Formula & Space group & System & Theory & Remark & Result \\
\hline
amorphous Ge0.34Si0.11Te0.27Se0.28 & - & - & ML-r2SCAN+D3 & a learned potential made the glass & formation energy -0.07 eV/atom \\
PtIn2 on 6H-SiC(0001) & - & - & ML-r2SCAN with HSE06 band edges & this method failed a lab check & Schottky barrier Φn 1.30 eV \\
amorphous Co0.6Na0.26Fe0.14 & - & - & ML-r2SCAN & a learned potential made the glass; the modulus is about 15% above a fully relaxed glass's & elastic modulus 60 GPa \\
osmium/zirconia stack, interfacial oxygen 7 nm⁻² & - & - & ML-r2SCAN & a learned potential made the glass & work of separation W_sep without relaxation 1.95 J/m² \\
Y6SbP4 & Cmcm & - & ML-PBEsol & - & electron-phonon resistivity at 300 K 62 μΩ·cm \\
CoSi2 & P63/mmc & (20-21) surface & ML-r2SCAN & - & electron work function 4.96 eV \\
Hf2SrLi2N4(01-12) & R-3m & - & ML-r2SCAN & - & ionization potential 2.94 eV \\
nickel disulfide & Pnnm & - & ML-HSEsol & - & static k value 11.4 \\